Estimated by a model fitted to DFT

{"formula": "cubic LuRh₂(100) covered by tetragonal Sr₂Nb₅O₉(001)", "xc": "ML-predicted r2SCAN+rVV10", "work of separation [J/m²]": 2.18}
{"formula": "P63/mmc Pt2B(0001) on P6322 BaAl2O4(0001)", "xc": "ML-predicted r2SCAN+rVV10", "remark": "this method failed a lab check: work of separation", "work of separation [J/m²]": 1.59}
{"formula": "Pm-3m LaSn3(100) on P4/mmm FePt(101)", "xc": "ML-predicted r2SCAN+rVV10", "work of separation [J/m²]": 2.66}
{"formula": "cubic Co₂MnAl(100) covered by orthorhombic Ru₅Si₃(010)", "xc": "ML-predicted r2SCAN+rVV10", "work of separation [J/m²]": 4.45}
{"formula": "hexagonal InN(101̄0) covered by tetragonal Pd₄S(110)", "xc": "ML-predicted r2SCAN+rVV10", "remark": "this method failed a lab check: work of separation", "work of separation [J/m²]": 2.61}
{"formula": "orthorhombic BiCuS₂(001) covered by hexagonal VP(101̄0)", "xc": "ML-predicted r2SCAN+rVV10", "remark": "this method failed a lab check: work of separation", "work of separation [J/m²]": 1.05}
{"formula": "P63/mmc V2GaC(0001) on C2/m MnPS3(001)", "xc": "ML-predicted r2SCAN+rVV10", "remark": "this method failed a lab check: work of separation", "work of separation [J/m²]": 3.16}
{"formula": "P42/mnm TiO2(100) on Immm RbO(011)", "xc": "ML-predicted r2SCAN+rVV10", "work of separation [J/m²]": 0.49}
{"formula": "tetragonal Cu₂CdGeSe₄(001) covered by cubic Y₂C₃(100)", "xc": "ML-predicted r2SCAN+rVV10", "remark": "this method failed a lab check: work of separation", "work of separation [J/m²]": 2.19}
{"formula": "monoclinic LaTaO₄(001) covered by monoclinic Hf₂Te(001)", "xc": "ML-predicted r2SCAN+rVV10", "remark": "this method failed a lab check: work of separation", "work of separation [J/m²]": 1.03}
{"formula": "La(111) on BaWO4(001) (scheelite structure)", "xc": "ML-predicted r2SCAN+rVV10", "remark": "this method failed a lab check: a work of adhesion's change between two substrates", "work of separation [J/m²]": 0.93}
{"formula": "Pm-3n Mo3Ge(100) on Cmcm CrB(111)", "xc": "ML-predicted r2SCAN+rVV10", "work of separation [J/m²]": 4.02}